Within ML-r²SCAN, Au<sub>2</sub>BaSi<sub>2</sub> (space group P4/nmm, no. 129) is found to have a Drude plasma energy (maximum over directions) of 5.51 eV.
AuTiHf<sub>2</sub>C (space group P4/mmm, no. 123) was studied in ML-r²SCAN, where its Drude plasma energy (maximum over directions) equals 3.29 eV.